Machine-learning estimates, not calculations

Calculations on vanadium migration by the interstitial mechanism in MoS2 [P63/mmc] (bulk 2H, charge +2) with ML-hybrid DFT (HSE06) yield a migration barrier of 1.38 eV.
With ML-HSE06, we obtain for Sn substituting for W next to Sr substituting for W in 2H-WSe2 (remark: shallow levels aren't counted) a ε(-1/-2) referenced to the valence band edge of 0.84 eV.